# Machine-learning estimates for materials that may not exist

I41/amd TiO2(101) on Fd-3m Ge(110), fit 2 by ML-r²SCAN+rVV10 with HSE06 band edges => barrier height for holes going from TiO$_2$ to Ge -3.35 eV
hexagonal BN(0001) on top of orthorhombic BaTiO$_3$(010), coincidence cell 3 by ML-r²SCAN+rVV10 with HSE06 band edges => barrier height for holes going from BN to BaTiO$_3$ 0.99 eV